ML estimates (not calculations)

According to ML-HSE06, Pd16AlGe15O56 [R-3m] has a predicted band gap of 0.0 eV.
According to ML-r2SCAN+rVV10 with HSE06 band edges, an I-42d CuGaS2(110)/Cc Cu2SiS3(010) heterostructure has a valence band discontinuity ΔE_v (positive if higher in the film) of -0.3 eV.
According to ML-r2SCANh, tristrontium tungstate [R-3] has a predicted band gap of 4.5 eV.
At the ML-r2SCAN level, Tl/ZnSe(110) shows an energy per unit interface area of 0.2 J m⁻².
At the ML model of a learned potential level, amorphous As18Ge18Ga9S50Se5 shows a density of 3.3 g/cm³.
At the ML-r2SCAN+rVV10 with HSE06 band edges level, the baddeleyite-type ZrO2(−111)–Sb(0001) interface shows an n-type SBH of 1.7 eV.
According to ML-r2SCAN, the (10-2) surface of BaSr2PtO6 [P21/c] has a workfunction of 3.7 eV.
At the ML-HSE06+SOC level, an In0.75Ga0.25P/Hg0.125Mg0.875S heterostructure on GaAs(001) (remark: this method failed a lab check) shows a conduction band discontinuity ΔE_c (positive if higher in the second layer) of 0.2 eV.
According to ML-r2SCAN+rVV10 with HSE06 band edges, P63/mmc MnAs(10-10) on R-3 NaBiO3(0001) (remark: this method failed a lab check) has an n-type SBH of 0.0 eV.
At the ML-r2SCAN, quasi-harmonic to first order level, Y3TcO7 [C2221] shows a r²SCAN orientation-averaged coefficient of linear thermal expansion at 300 K of 6 ppm/K.
According to ML-r2SCAN, PtSe [Cmcm] has a Drude plasma frequency of 3.3 eV.
According to ML-r2SCANh, Ra2As2O7 [Cmcm] has a high-frequency dielectric constant of 3.0.